| crystal | space group | functional | result |
|---|---|---|---|
| tetragonal Au₉SnTiSc₂Lu₃ | P4mm | ML-DFT-r2SCAN | plasma energy 3.56 eV |
| tetragonal V₁₂NiSr₂ | P4/nbm | ML-DFT-r2SCAN | plasma energy 2.24 eV |
| tetragonal AgAsSe₂ | P4mm | an ML model of the bands' velocities (r2SCAN, with PBEsol's spin-orbit correction) | Drude plasma frequency calculated with r2SCAN 1.12 eV |
| orthorhombic W₃PdMoGa₅ | Amm2 | ML-DFT-r2SCAN | plasma energy 3.50 eV |
| orthorhombic Pd₃GaY₃ | Cmcm | ML-DFT-r2SCAN | plasma energy 3.14 eV |
| tetragonal Au₁₀Pd₂₅Ga₂Al₃ | P4̄2₁m | ML-DFT-r2SCAN | plasma energy 3.61 eV |
| hexagonal CrU₃S₅ | P6₃/mcm | ML-DFT-r2SCAN | plasma energy 1.49 eV |
| BaCu4P12 | Im-3 | ML-r2SCAN, from the Fermi surface | average unscreened plasma frequency 2.71 eV |